Machine-learning estimates, not calculations

ML-estimated HSE06 run on θ-Al2O3, Mo on Al's site next to interstitial Cu (remark: shallow levels aren't counted) finished: transition level for 0/-1 relative to the VBM = 5.81 eV
estimated HSE06 run on B4 ZnO, Ca_Zn-C_i complex (remark: shallow levels aren't counted) finished: transition level above valence band (+2/+1) = 1.08 eV
surrogate r2SCAN run on cuprite Cu2O, P interstitial in charge state +3 finished: hopping barrier for long-range diffusion = 1.18 eV
ML-predicted HSE06 run on beta-Ga2O3 (C2/m), Re_Ga-Zn_Ga complex (remark: shallow levels aren't counted) finished: thermodynamic charge transition level (+2/+1) from the valence band = 1.87 eV
ML-predicted HSE06 run on cubic In2O3, complex of an extra O atom between lattice sites and a single C atom replacing In at nearest-neighbour separation (remark: shallow levels aren't counted) finished: transition level above valence band (+3/+2) = 0.51 eV
ML-predicted HSE06 run on 2H-WS2, Be at a W site next to a Cd_W substitution finished: binding energy (attraction positive) for Be_W(0) + Cd_W(0) → Be_W–Cd_W(0) = 1.21 eV
ML-predicted HSE06 run on orthorhombic Si2N2O, Al substituting for Si beside Ag at a Si site (remark: shallow levels aren't counted) finished: charge transition level (0/-1) below the conduction band minimum = 5.47 eV
ML-HSE06 run on diamond cubic Si (Fd-3m), magnesium atom occupying a silicon site paired with a Cu_i interstitial (remark: shallow levels aren't counted) finished: +1/0 level below the conduction band minimum = 0.93 eV
surrogate r2SCAN run on hafnon, HfSiO4, Re atom at an interstitial site in charge state +3 finished: activation energy for migration = 1.25 eV
ML-r2SCAN run on CaF2, Cl_F with a neighbouring V_F, q = +1, fluorite-type finished: migration barrier = 1.63 eV
ML-predicted HSE06 run on C (Fd-3m), C vacancy beside a Sc atom occupying a C site finished: binding energy for Sc_C(0) + v_C(+1) → Sc_C–v_C(+1) = 8.44 eV
surrogate HSE06 run on rock-salt MgO, vacancy on the O sublattice adjacent to substitutional Ge on the Mg site finished: binding energy (positive if they attract) (Ge_Mg(-2) + v_O(0) → Ge_Mg–v_O(-2)) = 2.05 eV
ML-HSE06 run on zinc-blende InP (F-43m), Be_In substitution paired with a S_P substitution finished: pair binding energy (Be_In(-1) + S_P(+1) → Be_In–S_P(0)) = 0.43 eV
ML-HSE06 run on wurtzite BeO, Fe_Be-Cl_i complex finished: binding energy for all-neutral constituents = 1.2 eV
ML-estimated HSE06 run on polar orthorhombic HfO2, nearest-neighbor pair of yttrium on the hafnium site and rhenium at a hafnium site finished: complex binding energy for total charge -1 = 0.1 eV
ML-predicted HSE06 run on monoclinic ZrO2, Na on Zr's site next to Nb on Zr's site finished: binding energy in the neutral charge state = 4 eV
estimated HSE06 run on ZnTe (F-43m), interstitial gallium diffusion, zinc-blende, charge +3 finished: kinetic barrier to long-range diffusion = 1.04 eV
surrogate HSE06 run on rutile SnO2, Al_Sn-Cl_i pair finished: binding energy for all-neutral constituents = 3.18 eV
ML-predicted HSE06 run on 4H-SiC, single N atom replacing C as a nearest neighbour of Co occupying one Si site (remark: shallow levels aren't counted) finished: thermodynamic charge transition level (+1/0) from the valence band = 0.53 eV
surrogate HSE06 run on 2H-MoS2, nearest-neighbour pair of an interstitial Co atom and a single Si atom replacing Mo finished: complex binding energy with E_F at the valence band's top = 0.46 eV
surrogate r2SCAN run on anatase TiO2, diffusing Ga interstitials [+1] finished: rate-limiting migration barrier = 0.9 eV
surrogate HSE06 run on wurtzite AlN (P63mc), substitutional Mn on the Al sublattice next to interstitial C (remark: shallow levels aren't counted) finished: transition level above valence band (0/-1) = 3.13 eV
surrogate HSE06 run on zinc-blende GaP, mobile interstitial N [+1] finished: migration energy = 1.59 eV
ML-estimated HSE06 run on bixbyite Y2O3, one Na atom in an interstitial position directly beside a single Zr atom replacing Y (remark: shallow levels aren't counted) finished: transition level above valence band (+2/+1) = 4.82 eV